Neural-network predictions for known or invented materials.

| Formula | Theory | Remark | E_form [eV atom⁻¹] |
|---|---|---|---|
| amorphous H30C34Si19N17 at 2.481 g/cm³ | ML-r2SCAN+rVV10 | a learned potential made the glass | -0.17 |